| crystal | symmetry | system | theory | remark | result |
|---|---|---|---|---|---|
| intermetallic Hf3Fe4Ga4 | Immm, #71 | neutral Hf vacancy (V_Hf), Hf-rich limit | ML-DFT (r2SCAN) | - | formation energy 3.1 eV |
| KReH14C8O11 | P21/c | - | ML-r2SCAN+rVV10 | - | estimated bandgap energy 2.0 eV |
| cobalt beryllium telluride (CoBeTe2) | I-42d, #122 | - | ML-r2SCAN+rVV10 | - | lattice contribution to the thermal conductivity at room temperature (directional average, single isotope per element, r2SCAN + BTE) 25 W/m·K |
| CuZn(110) on CaO(001) (rock salt structure) | - | - | ML-r2SCAN+rVV10 with HSE06 band edges | - | electron injection barrier 2.9 eV |
| CdZn4Se5 | R3m | Al on Zn's site | ML-DD-RSH-CAM | further charges may be stable | E(+/0) - E_VBM 2.5 eV |
| YTi5VGe2 | P-3 | (12-30) surface | ML-DFT (PBEsol) | - | vacuum work function 3.7 eV |
| amorphous SiO2/HfO2 with an oxide layer of 50% Gd and 50% Sr, at 10.9×10¹⁴ cations/cm² | - | - | ML-DFT (r2SCAN) | a learned potential made the glass; this method failed a lab check; the HfO2 is largely crystalline | threshold voltage shift -0.86 V |
| Sb3As3N10 | Imm2, #44 | - | ML-DFT (r2SCAN) | - | static ε_r 16 |
| (100) AlAsMoO7 surface | Pnma, #62 | - | ML-r2SCAN+U | - | ionisation energy 8.7 eV |
| Pd | Fm-3m, #225 | single tin impurity atom | ML-DFT (r2SCAN) | - | heat of solution ΔH_sol from the pure element -2.0 eV |
| Ba3As14(010) grown on LaP(100) | - | - | ML-r2SCAN+rVV10 with HSE06 band edges | - | E_v(Ba3As14) - E_v(LaP) -0.9 eV |
| intermetallic Sr3Pt4In4 | Immm, #71 | - | ML-DFT (r2SCAN) | - | plasma energy ħω_p 3.9 eV |